Estimates, from a fitted model

For each compound: ML-estimated bandgap [eV]; ML-estimated total thermal conductivity [W/(m K)]
InSb0.07P0.93 1.19 17.9
LAMOX 3.53 2.24
Ca2HgTeO6 3.17 1.97
P2Yb2FeO9 3.01 3.23
Ca6In3Se8Cl5 2.55 1.30
Li2SrGe0.25Sn0.75S4 3.16 1.85
SrAg2SnO4 2.21 2.23
Eu2MgGe2O7 2.61 3.03
NaGa3S5 3.52 2.08
Ca2S8Te3 1.82 1.26
Ca9Cd6Sb4P6 1.26 1.75
Ga0.5Cd0.5Sb0.9Te0.1 0.52 3.23
KHg2Cl5 3.86 0.445
K4CdI6 4.10 0.464
RbNaSe 2.70 1.27
NaNb3(CrO3)4 1.15 3.07
BaCu2Ge0.15Sn0.85Se4 (P31) 1.64 0.72
cubic PbI0.05F1.95 (Fm-3m) 5.38 0.96
Eu2Te1.92Pb0.08FeO7 2.10 2.17
NaInSnTe4 1.14 0.74
EuCu2SiSe4 2.18 1.13
La0.69Y0.31H3 2.12 3.40
K10Hg4Ge4S17 2.80 0.71
LiAgTe0.6S0.4 1.31 0.64
La4InSiAsO11 4.24 1.45
BaCaBeN2 2.29 2.36
Mg2CuMoO6 2.32 3.13
Li2Bi2SiSe6 1.09 0.60
CsPt2Br3 1.66 1.60
Zn0.9Ba0.1O 3.14 5.4
SbSeI0.95Br0.05 1.65 0.78
K2ZrCu2S4 1.94 1.13